- ScPS$_3$ [C2/m]: ML-r2SCAN+rVV10 and PBEsol+U electronic permittivity 7.08
- Na$_4$P$_3$Pd$_2$NO$_{14}$ [P3m1]: ML-DFT (r2SCAN) electronic permittivity 3.28